Estimates for ideal, clean interfaces

Within ML-estimated r2SCAN+rVV10, perovskite PrScO3(100) grown on tetragonal CuInSe2(110) is found to have an interfacial work of separation of 1.12 J m-2.
rhombohedral NiS(02-21) grown on tetragonal SnF4(001) was studied in ML-estimated r2SCAN+rVV10 (remark: this method failed a lab check: work of separation), where its interfacial work of separation equals 0.24 J m-2.
P63/mmc Ru(10-11) on Immm Na2PtO2(011) was studied in ML-estimated r2SCAN+rVV10 (remark: this method failed a lab check: work of separation), where its interfacial work of separation equals 0.89 J m-2.
orthorhombic LaRh(010) grown on rock-salt NdTe(100) was studied in ML-estimated r2SCAN+rVV10, where its interfacial work of separation equals 1.01 J m-2.